ML-DFT (r2SCAN) gives Zr$_{2}$NiGe (space group P2$_{1}$/m) a lateral contraction ratio ν of 0.29.
ML-DFT (r2SCAN) gives Ti3V15CrAg2Pt9 (space group P4/nmm) a lateral contraction ratio ν of 0.28.
ML-DFT (r2SCAN) predicts that Bi$_{2}$Mg(SO$_{4}$)$_{2}$(OH)$_{4}$ (space group P2$_{1}$/c) has a lateral contraction ratio ν of 0.28.
ML-DFT (r2SCAN) gives Y$_{2}$CuP$_{2}$O (space group C2/m) a lateral contraction ratio ν of 0.30.